Estimated by a model fitted to DFT

crystal & symmetry & system & method & remark & result \\
\hline
bixbyite diindium trioxide & - & complex formed by an As-on-In substitution and a P-on-O substitution (As_In–P_O) & estimated HSE06 & shallow levels aren't counted & transition level ε(7+/5+) measured from the VBM 0.59 eV \\
C & Fd-3m & Ga on C's site next to interstitial C & ML-predicted HSE06 & shallow levels aren't counted & transition level ε(0/-) measured from the VBM 2.41 eV \\